ML-HSE06 gives a vanadium dopant on a Ge site in Ge3N4 (Fd-3m, no. 227) (remark: further charges may be stable) an acceptor level (0/-) above Ev of 2.4 eV.

ML-r²SCAN gives KNaCuClO4 (P-1) an estimated band gap of 1.6 eV.

ML-r²SCAN gives Ni2La8C (C2/m, no. 12) a modulus of rigidity (G) of 12 GPa.

ML-r²SCAN+rVV10 predicts that amorphous gallium-sulfur (35 at.% Ga and 65 at.% S) (remark: a learned potential made the glass) has an elastic modulus (E) of 34 GPa.

ML-r²SCAN+rVV10 with HSE06 band edges gives a hexagonal Cr2AlC(0001)/rhombohedral ZnSnF6(01-12) stack (remark: this method failed a lab check) an n-SBH of 0.5 eV.

an ML model of the study of a defect (r²SCAN+rVV10, against HSE06's band edges) predicts that an Al dopant on a Zn site in Zn2Cd2TeSe3 (C2, no. 5) (remark: further charges may be stable) has a ΔEf of the defect at midgap under optimal growth conditions for its formation of -0.3 eV.

ML-r²SCAN gives a-Si30B4.9Mg3O45.3N16.8 (remark: a learned potential made the glass) a static dielectric constant ε0 of 5.2.

ML-r²SCAN+U gives SbV3O6 (Cmmm, no. 65) an E_form of -2.1 eV atom⁻¹.

ML-r²SCAN+rVV10 with HSE06 band edges predicts that Pd(001) on a Si3N4(0001) (β-silicon nitride type) substrate has an n-SBH of 4.2 eV.

ML-HSE06 gives Tb2RuGe2 (C2/m) (remark: 4f levels left out) an estimated band gap of 0.0 eV.

ML-r²SCAN gives Pt3Ti on HfSiO4 (remark: a learned potential made the glass; this method failed a lab check) an effective work function of 4.9 eV.

ML-r²SCAN+rVV10 predicts that amorphous Mg81H19 at 2.124 g/cm³ (remark: a learned potential made the glass) has an energy of formation of 0.0 eV atom⁻¹.